A fitted model's guesses for possibly hypothetical materials.

Within ML-HSE06 + spin-orbit coupling, the In0.0625Ga0.9375N/GaN interface, (0001) orientation, at the in-plane lattice constant of GaN (remark: this method failed a lab check) is found to have a conduction band step from In0.0625Ga0.9375N to GaN of 0.17 eV.
Si0.65625Ge0.34375/In0.0625Al0.25Ga0.6875As on Si0.21875Ge0.78125(001) was studied in ML-HSE06 + spin-orbit coupling (remark: this method failed a lab check), where its conduction band step from Si0.65625Ge0.34375 to In0.0625Al0.25Ga0.6875As equals 0.47 eV.
Within ML-HSE06 + spin-orbit coupling, the In0.75Ga0.25As/GaAs0.125Sb0.875 interface, (110) orientation, at the in-plane lattice constant of InP (remark: this method failed a lab check) is found to have a conduction band step from In0.75Ga0.25As to GaAs0.125Sb0.875 of 0.76 eV.
the Al0.5625Ga0.4375As0.6875P0.3125/Ge0.96875Sn0.03125 interface, (001) orientation, at the in-plane lattice constant of GaAs was studied in ML-HSE06 + spin-orbit coupling (remark: this method failed a lab check), where its conduction band step from Al0.5625Ga0.4375As0.6875P0.3125 to Ge0.96875Sn0.03125 equals -0.13 eV.
the Hg0.5625Zn0.4375S/AlAs0.8125Sb0.1875 interface, (001) orientation, at the in-plane lattice constant of AlAs was studied in ML-HSE06 + spin-orbit coupling (remark: this method failed a lab check), where its conduction band step from Hg0.5625Zn0.4375S to AlAs0.8125Sb0.1875 equals 1.02 eV.
the GaAs0.9375P0.0625/Al0.625Ga0.375As0.6875P0.3125 interface, (110) orientation, at the in-plane lattice constant of GaAs was studied in ML-HSE06 + spin-orbit coupling (remark: this method failed a lab check), where its conduction band step from GaAs0.9375P0.0625 to Al0.625Ga0.375As0.6875P0.3125 equals 0.19 eV.
the Hg0.25Zn0.75Te/CdSe interface, (001) orientation, at the in-plane lattice constant of CdTe was studied in ML-HSE06 + spin-orbit coupling (remark: this method failed a lab check), where its conduction band step from Hg0.25Zn0.75Te to CdSe equals -0.60 eV.
Within ML-HSE06 + spin-orbit coupling, InP0.4375Sb0.5625/In0.75Ga0.25P on InAs0.9375P0.0625(001) (remark: this method failed a lab check) is found to have a conduction band step from InP0.4375Sb0.5625 to In0.75Ga0.25P of -0.05 eV.
the In0.125Al0.625Ga0.25As0.25Sb0.75/In0.0625Ga0.9375Sb interface, (110) orientation, at the in-plane lattice constant of InAs was studied in ML-HSE06 + spin-orbit coupling (remark: this method failed a lab check), where its conduction band step from In0.125Al0.625Ga0.25As0.25Sb0.75 to In0.0625Ga0.9375Sb equals -0.30 eV.
the Cd0.25Zn0.75O/Al0.125Ga0.875N interface, (0001) orientation, at the in-plane lattice constant of GaN was studied in ML-HSE06 + spin-orbit coupling (remark: this method failed a lab check), where its conduction band step from Cd0.25Zn0.75O to Al0.125Ga0.875N equals 1.05 eV.
the Cd0.25Zn0.75O/Al0.9375Ga0.0625N interface, (10−10) orientation, at the in-plane lattice constant of GaN was studied in ML-HSE06 + spin-orbit coupling (remark: this method failed a lab check), where its conduction band step from Cd0.25Zn0.75O to Al0.9375Ga0.0625N equals 1.72 eV.
Within ML-HSE06 + spin-orbit coupling, the Zn0.5Mg0.5S0.125Se0.875/Ge interface, (001) orientation, at the in-plane lattice constant of Al0.625Ga0.375As (remark: this method failed a lab check) is found to have a conduction band step from Zn0.5Mg0.5S0.125Se0.875 to Ge of -0.21 eV.
Within ML-HSE06 + spin-orbit coupling, the AlAs/In0.0625Al0.9375Sb interface, (110) orientation, at the in-plane lattice constant of InAs (remark: this method failed a lab check) is found to have a conduction band step from AlAs to In0.0625Al0.9375Sb of 0.56 eV.
Within ML-HSE06 + spin-orbit coupling, the In0.1875Ga0.8125Sb/In0.0625Al0.625Ga0.3125Sb interface, (001) orientation, at the in-plane lattice constant of Al0.625Ga0.375Sb (remark: this method failed a lab check) is found to have a conduction band step from In0.1875Ga0.8125Sb to In0.0625Al0.625Ga0.3125Sb of 0.61 eV.
Within ML-HSE06 + spin-orbit coupling, the In0.875Al0.125As/In0.8125Al0.1875As0.0625P0.9375 interface, (001) orientation, at the in-plane lattice constant of InAs (remark: this method failed a lab check) is found to have a conduction band step from In0.875Al0.125As to In0.8125Al0.1875As0.0625P0.9375 of 0.49 eV.
Within ML-HSE06 + spin-orbit coupling, Si0.6875Ge0.3125/Al0.375Ga0.625As on Ge(001) (remark: this method failed a lab check) is found to have a conduction band step from Si0.6875Ge0.3125 to Al0.375Ga0.625As of 0.66 eV.
Within ML-HSE06 + spin-orbit coupling, the Si0.09375Ge0.90625/Si interface, (001) orientation, at the in-plane lattice constant of GaAs (remark: this method failed a lab check) is found to have a conduction band step from Si0.09375Ge0.90625 to Si of -0.72 eV.
Within ML-HSE06 + spin-orbit coupling, the Cd0.5625Mg0.4375Te/Zn0.25Cd0.4375Mg0.3125Te interface, (001) orientation, at the in-plane lattice constant of CdTe (remark: this method failed a lab check) is found to have a conduction band step from Cd0.5625Mg0.4375Te to Zn0.25Cd0.4375Mg0.3125Te of -0.05 eV.
Within ML-HSE06 + spin-orbit coupling, AlAs0.75P0.25/Al0.5Ga0.5As0.625Sb0.375 on GaSb(110) (remark: this method failed a lab check) is found to have a conduction band step from AlAs0.75P0.25 to Al0.5Ga0.5As0.625Sb0.375 of 0.15 eV.
the Al0.8125Ga0.1875As0.6875P0.3125/MgS0.875Te0.125 interface, (110) orientation, at the in-plane lattice constant of MgS was studied in ML-HSE06 + spin-orbit coupling (remark: this method failed a lab check), where its conduction band step from Al0.8125Ga0.1875As0.6875P0.3125 to MgS0.875Te0.125 equals 0.20 eV.
Within ML-HSE06 + spin-orbit coupling, the In0.25Al0.75P/GaAs0.1875P0.8125 interface, (001) orientation, at the in-plane lattice constant of GaAs (remark: this method failed a lab check) is found to have a conduction band step from In0.25Al0.75P to GaAs0.1875P0.8125 of 0.18 eV.
Within ML-HSE06 + spin-orbit coupling, the Si0.9375Ge0.0625/Ge interface, (110) orientation, at the in-plane lattice constant of Si0.03125Ge0.96875 (remark: this method failed a lab check) is found to have a conduction band step from Si0.9375Ge0.0625 to Ge of 0.42 eV.
Within ML-HSE06 + spin-orbit coupling, Al0.375Ga0.625As/Si0.75Ge0.25 on GaAs(110) (remark: this method failed a lab check) is found to have a conduction band step from Al0.375Ga0.625As to Si0.75Ge0.25 of -0.54 eV.
In0.3125Al0.6875As0.125Sb0.875/In0.5625Al0.4375P on Al0.625Ga0.375As0.4375Sb0.5625(001) was studied in ML-HSE06 + spin-orbit coupling (remark: this method failed a lab check), where its conduction band step from In0.3125Al0.6875As0.125Sb0.875 to In0.5625Al0.4375P equals -0.30 eV.